Within ML-DFT (r2SCAN), Co4Sc5SmGe3 (No. 12) is found to have an interband ε_2 at 3 eV of 14.